According to ML-HSE06, the neutral Se vacancy in Ho6BiVSe8 [P2] (remark: 4f moments left out) has a change in net magnetic moment per vacancy of 0.003 μB.

According to ML-r2SCAN, K3La7Mg14In2Sn7 [Cmcm] has a R at λ = 550 nm of 54.0 %.

According to ML-r2SCAN, LiTm10Zr8Cu [I4/m] has an optical absorption per unit volume of a small spherical particle in water between 700 and 1350 nm of 4.76 μm²/μm³.

According to ML-r2SCAN, TaV7Cr8SiGe7 [P-62m] has an elastic modulus c44 of 102.5 GPa.

According to ML-r2SCAN, ordered Si2Se4.5S0.5 [Cm] has a r²SCAN bandgap excluding SOC of 1.97 eV.

According to ML-r2SCAN, Zr7Sc7Pd45Au5 [Pm] has an ε_1 at 633 nm of 10.3.

At the ML-r2SCAN level, HfZr7Ru4N4 [I4mm] shows a solar absorptance of an opaque sample of 45.2 %.

At the ML-r2SCAN+U level, MgFeF5 [P2_1/c] (at T = 300 K) shows a specific-heat-weighted anharmonic phonon linewidth in percent of frequency of 4.89.

According to ML-r2SCAN+rVV10, Hf3Mn6Ge5Se15 [P-3m1] has an interband ε_2 at 0.5 eV of 4.6.

At the ML-r2SCAN+rVV10 level, Sc2AgGaS5 [Cmc2_1] shows a predicted band gap in the presence of spin-orbit coupling of 1.47 eV.

According to ML-r2SCAN, HoP3O9 [Cc] has a maximum thickness-mode electromechanical coupling coefficient k_t² of 1.54 %.

According to ML-r2SCAN, B4PtGaO [Cmcm] has a T_lum (film thickness 10 nm) of 33.9 %.

According to ML-r2SCAN, BaNa4CaO4 [P2_1/m] has a valence-band separation E_v1 − E_v2 of 0.002 eV.

At the ML-r2SCAN level, BaCa6Zn2 [C2/m] shows a R at λ = 450 nm of 52.4 %.

At the ML-r2SCAN+rVV10 level, Sr4Bi4PdPt3Rh [P-4m2] shows a density of states at the Fermi level with spin-orbit coupling of 0.550 per eV per atom.

At the ML-r2SCAN level, YAlSiO5 [Pbam] (at T = 300 K) shows a median mean free path of heat-carrying phonons of 61 nm.

At the ML-r2SCAN level, Ta3Ag2N [P4_132] shows an energy of the lowest plasmon mode of 16.9 eV.

According to ML-r2SCAN with spin–orbit coupling, SiC3H9Cl [P2_1/m] has a r2SCAN gap with SOC of 6.30 eV.

According to ML-r2SCAN, CrGaP6O18 [P43212] has a mean sound speed of 4.19 km/s.

At the ML-r2SCAN with spin–orbit coupling level, Hg2CaS2(MoS4) [P2_1] shows a spin splitting of the valence band of 6.30 meV.

According to ML-r2SCAN+rVV10, Ba2CaPt [Cmmm] has an interband ε_2 at 5 eV of 3.27.

At the ML-r2SCAN level, Mg13O16 [I-43m] shows a net magnetic moment μ of 0.002 μ_B/atom.

According to ML-r2SCAN+rVV10 shifted to the HSE06 gap, C12H16N3S2 [C2/c] has a constringence of 17.7.

According to ML-r2SCAN+rVV10 shifted to the HSE06 gap, BiPS4 [P-1] has an optical constant n at 589 nm of 2.96.